Pt5V5AlZr5 (Pbam) / ML-r²SCAN / resistivity–mean free path product (ρλ) 29.9 ×10⁻¹⁶ Ω m²
Rh3Pd2Ge (Cmmm) / ML-r²SCAN / resistivity–mean free path product (ρλ) 9.6 ×10⁻¹⁶ Ω m²
Ag3PtLa4 (Pmm2) / ML-r²SCAN / resistivity–mean free path product (ρλ) 17.5 ×10⁻¹⁶ Ω m²
Cu5Zn (C2/m) / ML-r²SCAN / resistivity–mean free path product (ρλ) 7.1 ×10⁻¹⁶ Ω m²
MoLa8 (I4/mmm) / ML-r²SCAN / resistivity–mean free path product (ρλ) 17.2 ×10⁻¹⁶ Ω m²
Ba4Cu (C2/c) / ML-r2SCAN+rVV10 / resistivity–mean free path product (ρλ) 53.5 ×10⁻¹⁶ Ω m²
CuGe2P3 (Imm2) / ML-r²SCAN / resistivity–mean free path product (ρλ) 266 ×10⁻¹⁶ Ω m²
TiNb2C2 (R-3m) / ML-r2SCAN+rVV10 / resistivity–mean free path product (ρλ) 20.7 ×10⁻¹⁶ Ω m²
Hf4SbAsBi2 (P-6m2) / ML-r²SCAN / resistivity–mean free path product (ρλ) 39.8 ×10⁻¹⁶ Ω m²
Co3PtSc3 (P4mm) / ML-r²SCAN / resistivity–mean free path product (ρλ) 21.4 ×10⁻¹⁶ Ω m²
In6Al2ScCa3 (P4/mmm) / ML-r²SCAN / resistivity–mean free path product (ρλ) 15.8 ×10⁻¹⁶ Ω m²
Pt6Bi5V (Cmmm) / ML-r²SCAN / resistivity–mean free path product (ρλ) 19.0 ×10⁻¹⁶ Ω m²